Output of a DFT surrogate (not first-principles results)

amorphous Sn77Mg18Ga5 oxide by ML-r2SCAN (remark: a learned potential made the glass) -> εs 14.0